Approximate values from a learned model for materials that may not exist (not simulated directly)

an ML model of a dielectric-dependent hybrid+SOC predicts that β-AlGaS3/β-Ga2O3 (substrate: β-Al0.25Ga1.75O3(010)) (remark: this method failed a lab check) has a VBO (β-AlGaS3 relative to β-Ga2O3) of 0.1 eV.